Rough figures, taken from calculations and perturbed at random.

In approximate r2SCAN+rVV10 with HSE06 band edges, the conduction offset (film less substrate) associated with the MgAl2O4(111)/La4Ti3O12(0001) heterojunction is 2.5 eV.
Question: For Fddd BaAu2P4(111) on Pnma Sb2S3(100), what is the conduction offset (film less substrate) in approximate r2SCAN+rVV10 with HSE06 band edges? Answer: about 0.3 eV.
The entry for the SiO2(001) [I-42d]/Cu3NbSe4(100) heterojunction records the approximate r2SCAN+rVV10 with HSE06 band edges conduction offset (film less substrate) as about 2.30 eV.
Here the conduction offset (film less substrate) for the trigonal Si3N4(10-10)/SnO(001) heterojunction is given by approximate r2SCAN+rVV10 with HSE06 band edges as about 4.4 eV.
The conduction offset (film less substrate) obtained with approximate r2SCAN+rVV10 with HSE06 band edges for the cubic CdSe(111)A/Bi2Se3(0001) heterojunction is about 1.7 eV.
System: Pbca HfO2(010) on I4/mmm OsAl2(001); functional: approximate r2SCAN+rVV10 with HSE06 band edges; conduction offset (film less substrate): about 0.8 eV.
According to approximate r2SCAN+rVV10 with HSE06 band edges, the conduction offset (film less substrate) for the GeS(100)/HfS2(0001) heterojunction equals about 2.34 eV.
Q: What is the approximate r2SCAN+rVV10 with HSE06 band edges conduction offset (film less substrate) for C2/c Ta2O5(100) on Pbca HfO2(011)? A: -1.62 eV.
For the HgI2(001)/InI(010) heterojunction, the approximate r2SCAN+rVV10 with HSE06 band edges conduction offset (film less substrate) is about -1.05 eV.
Our approximate r2SCAN+rVV10 with HSE06 band edges estimate of the conduction offset (film less substrate) for F-43m AlAs(110) on Aem2 Bi2TeO5(100) is 0.81 eV.
